Output of a DFT surrogate (not first-principles results).

We ran ML-DFT-r2SCAN on a solid solution of manganese in palladium at a temperature of 600 K and found that its Gibbs free energy of grain boundary segregation is -0.01 eV.